Rough figures, taken from calculations and perturbed at random.

The approximate r²SCAN prediction for the energy of segregation to the interface from within GaAs of P in place of As at the interface of Al0.5Ga0.5As on GaAs(001) (0.78×10¹⁴ per cm²) is 0.00 eV.
For the In-on-Al or In-on-Ga substitutional defect at the interface of Al0.25Ga0.75As on (001) GaAs (sheet concentration of 0.78×10¹⁴ atoms/cm²), the energy of segregation to the interface from within GaAs at the approximate r²SCAN level of theory is about -0.03 eV.
The energy change on moving the impurity from bulk germanium to the interface for Sn in place of Ge or Si at the interface of Si0.5Ge0.5 on Ge(001) (0.78×10¹⁴ per cm²) (remark: the alloy is an ordered stand-in), according to approximate r²SCAN, is 0.04 eV.
For the energy of segregation to the interface from within GaAs for H as an interstitial at the interface of AlAs on GaAs(001) (1.56×10¹⁴ per cm²) (remark: a nearly equal site gives another shift), the approximate HSE value is -0.09 eV.
Property: energy of segregation to the interface from within Al0.25Ga0.75N; system: the Al0.25Ga0.75N/GaN(0001) heterostructure with an interfacial N atom replaced by As (sheet concentration of 0.71×10¹⁴ atoms/cm²); approximate r²SCAN value: about -0.4 eV.
For reference, the approximate HSE energy of segregation to the interface from within Al0.5Ga0.5As for the Ge-on-Al or Ge-on-Ga substitutional defect at the interface of Al0.5Ga0.5As on (001) GaAs (sheet concentration of 1.56×10¹⁴ atoms/cm²) is -0.03 eV.
The approximate HSE result for the energy change on moving the impurity from bulk silicon to the interface of a substitutional Ga impurity (Ge or Si site) at the Si0.75Ge0.25-on-Si(001) interface (sheet concentration of 1.69×10¹⁴ atoms/cm²) (remark: the alloy is an ordered stand-in) is about -0.1 eV.
The approximate r²SCAN value of the energy of segregation to the interface from within GaAs for the Al0.5Ga0.5As/GaAs(001) heterostructure with an interfacial As atom replaced by P (sheet concentration of 1.56×10¹⁴ atoms/cm²) is about -0.03 eV.
Within approximate r²SCAN, the energy of segregation to the interface from within In0.5Al0.5P for the In0.5Al0.5P/In0.5Ga0.5P(001) heterostructure with an interfacial P atom replaced by S (sheet concentration of 0.78×10¹⁴ atoms/cm²) comes to about 0.07 eV.
The approximate r²SCAN prediction for the energy of segregation to the interface from within In0.5Ga0.5P of Sc_Al, Sc_Ga or Sc_In at the In0.5Al0.5P/In0.5Ga0.5P(001) interface (sheet concentration of 0.78×10¹⁴ atoms/cm²) is about -0.02 eV.
We report the approximate r²SCAN energy of segregation to the interface from within GaAs for the Al0.5Ga0.5As/GaAs(001) heterostructure with an interfacial As atom replaced by C (sheet concentration of 0.78×10¹⁴ atoms/cm²) as about -0.22 eV.
